Machine-learning estimates for possibly hypothetical materials.

| Formula | Space group | Case | Theory | Remark | Result |
|---|---|---|---|---|---|
| Sc8B5C8 | C2 | - | ML-r²SCAN, quasi-harmonic to first order | - | α_V/3 at 300 K (r2SCAN) 6.2 ×10⁻⁶ K⁻¹ |
| amorphous 77.1ZnO-10.1In2O3-11.2SiO2-1.7Y2O3 (mol%) | - | - | ML-r²SCAN+rVV10 | a learned potential made the glass | density ρ 5.49 g/cm^3 |
| MoSi-terminated Mo3Si(001) covered by Na(110) | - | - | ML-r²SCAN+rVV10 | this method failed a lab check | interfacial work of separation 1.39 J/m² |
| BaRa2(CO3)2F2 | Cmcm | V(F), growth conditions most conducive to defect formation | ML-r²SCAN with HSE06 band edges | further charges may be stable | E_form (E_F at midgap) 0.19 eV |